## tetragonal InCrBr2F [P4/mmm]
ML-r2SCAN+U results
absorption cross section per unit volume of a small sphere in water from 400 to 700 nm: 5.94 μm²/μm³

## orthorhombic Nd2InTe [Cmcm]
ML-r2SCAN+rVV10 results
absorption cross section per unit volume of a small sphere in water from 400 to 700 nm: 19.7 μm²/μm³

## monoclinic YGa4FeCo3Sn3 [P2_1/c]
ML-DFT (r2SCAN) results
absorption cross section per unit volume of a small sphere in water from 400 to 700 nm: 11.3 μm²/μm³

## Pt2La4As3O2 [P4mm]
ML-r2SCAN+rVV10 results
absorption cross section per unit volume of a small sphere in water from 400 to 700 nm: 10.5 μm²/μm³

## hexagonal HoCoSn [P-62m]
ML-DFT (r2SCAN) results
absorption cross section per unit volume of a small sphere in water from 400 to 700 nm: 11.9 μm²/μm³

## trigonal CuZn2 [P-3m1]
ML-DFT (r2SCAN) results
absorption cross section per unit volume of a small sphere in water from 400 to 700 nm: 14.6 μm²/μm³

## hexagonal CaHf [P-6m2]
ML-DFT (r2SCAN) results
absorption cross section per unit volume of a small sphere in water from 400 to 700 nm: 20.4 μm²/μm³

## monoclinic Cs6TlSn4 [C2/c]
ML-r2SCAN+rVV10 results
absorption cross section per unit volume of a small sphere in water from 400 to 700 nm: 15.4 μm²/μm³